# Estimates from a network trained on simulations for possibly hypothetical materials (not calculations)

Task: estimate the ML-DFT-r2SCAN result for amorphous Ti–Zr–Si–B (30 at.% Ti, 16 at.% Zr, 18 at.% Si and 36 at.% B) (remark: a learned potential made the glass).
Answer: per-atom formation energy -0.5 eV atom⁻¹

Task: estimate the ML-r2SCAN+rVV10 with HSE06 band edges result for TiN (001) in contact with HfO2 (210) (polar orthorhombic hafnia structure).
Answer: n-type barrier height 1.8 eV

Q: What does ML-DFT-r2SCAN give for KMg3SiBi [P4/nmm] (temperature: 300)?
A: The isotopically pure average lattice thermal conductivity at 300 K (r2SCAN, BTE) is 3.0 W/mK.

Task: estimate the ML-r2SCAN, quasi-harmonic to first order result for La2Au2Pb3 [C2/m].
Answer: r²SCAN orientation-averaged coefficient of linear thermal expansion at 300 K 17 ×10⁻⁶ K⁻¹

Task: estimate the ML-r2SCAN+rVV10 result for amorphous AlSnInMgOx (Al:Sn:In:Mg = 30:26:23:21) (remark: a learned potential made the glass).
Answer: per-atom formation energy -2.4 eV atom⁻¹

Task: estimate the ML model of a dielectric-dependent hybrid + SOC result for PbHf0.25Sn0.75O3/CaTiO3 on CaZr0.5Sn0.5O3(001) (remark: this method failed a lab check).
Answer: barrier height for holes going from PbHf0.25Sn0.75O3 to CaTiO3 0.5 eV

Task: estimate the ML-DFT-r2SCAN result for KMoPbIO9 [P6_322].
Answer: static dielectric constant ε0 12

Task: estimate the ML-r2SCAN with HSE06's shift result for amorphous Si52La40Zr8 oxynitride with 82% N (remark: a learned potential made the glass; this method failed a lab check).
Answer: estimated Eg (Tauc) 3.3 eV

Q: What does ML-r2SCAN with HSE06 band edges give for a missing O atom in CaGaTaO5 [C2/c] (remark: further charges may be stable)?
A: The (-1/0) level relative to the valence band maximum is 4.8 eV.

Q: What does ML-DFT-r2SCAN give for Er2HfTi3 [P-3m1]?
A: The unscreened plasma frequency is 2.2 eV.

Task: estimate the ML-DFT-r2SCAN result for K3SbSe4 (potassium tetraselenoantimonate) [R3c].
Answer: CBM effective mass 0.8 m0

Q: What does ML-r2SCAN+rVV10 give for LaInS3 [P21/m] (at 300 K)?
A: The kL (no isotope scattering) is 1.9 W/mK.

Task: estimate the ML-DFT-HSE06 result for the (0001) surface of Ba3Po6O12N2 [P-3] (from the bulk band edges).
Answer: E_vac − E_VBM 5.0 eV

Task: estimate the ML-HSE06 + SOC result for the junction between MgxZn1−xO (x = 0.3125) and AlxGa1−xN (x = 0.0625) grown on GaN(0001) (remark: this method failed a lab check).
Answer: barrier height for holes going from Mg0.3125Zn0.6875O to Al0.0625Ga0.9375N -0.1 eV

Q: What does ML-r2SCAN+rVV10 with HSE06 band edges give for ZrSi2 (021) [Cmcm] deposited on Mg3BN3 (10-12) [P6_3/mmc] (remark: this method failed a lab check)?
A: The n-type barrier height is 0.6 eV.

Q: What does ML-DFT-r2SCAN give for an amorphous SiO2/HfO2 stack with an oxide layer whose cations are 75% titanium and 25% phosphorus (remark: a learned potential made the glass; this method failed a lab check; the HfO2 is largely crystalline)?
A: The change in threshold voltage is -0.21 V.